β-AlGa0.75In0.25O3–β-Ga0.5Al1.5O3 heterointerface grown on β-Al0.5Ga1.5O3(−201); an ML model of a dielectric-dependent hybrid + SOC (remark: this method failed a lab check); conduction band offset ΔE_c (positive if lower in β-AlIn0.25Ga0.75O3): 0.61 eV
KTaO3–Ag0.5K0.5NbO3 heterointerface grown on PbSnO3(001); an ML model of a dielectric-dependent hybrid + SOC (remark: this method failed a lab check); conduction band offset ΔE_c (positive if lower in KTaO3): -0.61 eV
CaTiO3–Y0.5La0.5ScO3 heterointerface grown on KSbO3(001); an ML model of a dielectric-dependent hybrid + SOC (remark: this method failed a lab check); conduction band offset ΔE_c (positive if lower in CaTiO3): 2.43 eV
La0.5Bi0.5InO3/BiScO3 on LaIn0.5Lu0.5O3(001); an ML model of a dielectric-dependent hybrid + SOC (remark: this method failed a lab check); conduction band offset ΔE_c (positive if lower in La0.5Bi0.5InO3): -0.47 eV
KNb0.25Ta0.75O3–PbTi0.5Sn0.5O3 heterointerface grown on BaSnO3(001); an ML model of a dielectric-dependent hybrid + SOC (remark: this method failed a lab check); conduction band offset ΔE_c (positive if lower in KTa0.75Nb0.25O3): 0.50 eV
β-AlGa0.75In0.25O3–β-Al0.25In0.25Ga1.5O3 heterointerface grown on β-AlGaO3(010); an ML model of a dielectric-dependent hybrid + SOC (remark: this method failed a lab check); conduction band offset ΔE_c (positive if lower in β-AlIn0.25Ga0.75O3): -0.66 eV
Pb0.5Sr0.5HfO3–SrHf0.5Zr0.5O3 heterointerface grown on GdScO3(001); an ML model of a dielectric-dependent hybrid + SOC (remark: this method failed a lab check); conduction band offset ΔE_c (positive if lower in Sr0.5Pb0.5HfO3): 0.79 eV
KNbO3–PbTi0.5Zr0.5O3 heterointerface grown on SrTiO3(001); an ML model of a dielectric-dependent hybrid + SOC (remark: this method failed a lab check); conduction band offset ΔE_c (positive if lower in KNbO3): 1.15 eV
Pb0.5Sr0.5TiO3–LaGaO3 heterointerface grown on SrTiO3(001); an ML model of a dielectric-dependent hybrid + SOC (remark: this method failed a lab check); conduction band offset ΔE_c (positive if lower in Sr0.5Pb0.5TiO3): 2.01 eV
β-Al0.25Ga1.75O3/β-Ga2O3 on β-Al0.75In0.5Ga0.75O3(−201); an ML model of a dielectric-dependent hybrid + SOC (remark: this method failed a lab check); conduction band offset ΔE_c (positive if lower in β-Al0.25Ga1.75O3): -0.16 eV
β-AlGaO3–β-Ga2O3 heterointerface grown on β-Al0.75In0.25GaO3(001); an ML model of a dielectric-dependent hybrid + SOC (remark: this method failed a lab check); conduction band offset ΔE_c (positive if lower in β-AlGaO3): -0.91 eV
β-Al0.75In0.5Ga0.75O3–β-Al1.5In0.25Ga0.25O3 heterointerface grown on β-AlIn0.5Ga0.5O3(010); an ML model of a dielectric-dependent hybrid + SOC (remark: this method failed a lab check); conduction band offset ΔE_c (positive if lower in β-Al0.75In0.5Ga0.75O3): 0.95 eV
β-Al1.25In0.5Ga0.25O3–β-Ga1.25Al0.75O3 heterointerface grown on β-In0.25Ga1.75O3(−201); an ML model of a dielectric-dependent hybrid + SOC (remark: this method failed a lab check); conduction band offset ΔE_c (positive if lower in β-Al1.25In0.5Ga0.25O3): -0.15 eV
NaTaO3/BaZr0.5Ti0.5O3 on PbZr0.25Sn0.75O3(001); an ML model of a dielectric-dependent hybrid + SOC (remark: this method failed a lab check); conduction band offset ΔE_c (positive if lower in NaTaO3): 0.12 eV
β-AlGaO3–β-Ga1.25Al0.75O3 heterointerface grown on β-Al0.25Ga1.75O3(−201); an ML model of a dielectric-dependent hybrid + SOC (remark: this method failed a lab check); conduction band offset ΔE_c (positive if lower in β-AlGaO3): -0.26 eV
LaAl0.5Y0.5O3/SrZrO3 on Sr0.5Pb0.5Zr0.5Sn0.5O3(001); an ML model of a dielectric-dependent hybrid + SOC (remark: this method failed a lab check); conduction band offset ΔE_c (positive if lower in LaAl0.5Y0.5O3): -1.21 eV
PbSnO3–KNb0.25Ta0.75O3 heterointerface grown on LaScO3(001); an ML model of a dielectric-dependent hybrid + SOC (remark: this method failed a lab check); conduction band offset ΔE_c (positive if lower in PbSnO3): -0.17 eV
LaAl0.5Y0.5O3/KTa0.5Sb0.5O3 on Y0.5Bi0.5Al0.5Lu0.5O3(001); an ML model of a dielectric-dependent hybrid + SOC (remark: this method failed a lab check); conduction band offset ΔE_c (positive if lower in LaAl0.5Y0.5O3): -1.95 eV
NaTa0.25Nb0.75O3/LaGa0.25Sc0.75O3 on Ba0.5Pb0.5TiO3(001); an ML model of a dielectric-dependent hybrid + SOC (remark: this method failed a lab check); conduction band offset ΔE_c (positive if lower in NaTa0.25Nb0.75O3): 3.07 eV
β-Ga1.75Al0.25O3–β-Ga1.5In0.5O3 heterointerface grown on β-Al0.5In0.25Ga1.25O3(010); an ML model of a dielectric-dependent hybrid + SOC (remark: this method failed a lab check); conduction band offset ΔE_c (positive if lower in β-Al0.25Ga1.75O3): -0.70 eV
β-AlGaO3–β-Ga1.75In0.25O3 heterointerface grown on β-AlGaO3(−201); an ML model of a dielectric-dependent hybrid + SOC (remark: this method failed a lab check); conduction band offset ΔE_c (positive if lower in β-AlGaO3): -1.00 eV
Bi0.5La0.5ScO3–CaSn0.5Hf0.5O3 heterointerface grown on KTaO3(001); an ML model of a dielectric-dependent hybrid + SOC (remark: this method failed a lab check); conduction band offset ΔE_c (positive if lower in La0.5Bi0.5ScO3): 1.41 eV
β-Al1.5In0.25Ga0.25O3–β-Ga1.25Al0.75O3 heterointerface grown on β-Al0.75Ga1.25O3(010); an ML model of a dielectric-dependent hybrid + SOC (remark: this method failed a lab check); conduction band offset ΔE_c (positive if lower in β-Al1.5In0.25Ga0.25O3): -0.15 eV
PbZr0.25Ti0.75O3/Ba0.5Sr0.5Sn0.25Ti0.75O3 on BiAl0.25Sc0.75O3(001); an ML model of a dielectric-dependent hybrid + SOC (remark: this method failed a lab check); conduction band offset ΔE_c (positive if lower in PbZr0.25Ti0.75O3): 0.11 eV